Machine-learning estimates, not calculations

Crystal, Symmetry, Case, Theory, Result
monoclinic HfO2, P21/c, N atom occupying an O site next to a Ni interstitial, ML-predicted HSE06, fixed-charge binding energy for N_O(-1) + Ni_i(+2) → N_O–Ni_i(+1) 1.3 eV
α-Al2O3, -, Zn_Al-Fe_i complex, ML-HSE06, binding energy (positive if they attract) (Fermi level at the valence band's top) 0.31 eV